Surrogate-model predictions

According to estimated r2SCAN meta-GGA, Mg_i diffusion in Si (space group Fd-3m, cubic) (diamond-cubic, q=0) has a migration barrier of 1.22 eV. At the ML-HSE06 hybrid DFT level, Ta_i diffusion in HfSiO4 (space group I41/amd, tetragonal) (zircon-type, q=+3) shows a migration barrier of 0.66 eV. According to surrogate r2SCAN meta-GGA, Ni_i diffusion in calcium fluoride (CaF2) (space group Fm-3m, cubic) (fluorite-type, q=+1) has a migration barrier of 1.55 eV. At the surrogate HSE06 hybrid DFT level, I_i diffusion in GeO2 (space group P42/mnm, tetragonal) (rutile, q=-1) shows a migration barrier of 0.79 eV.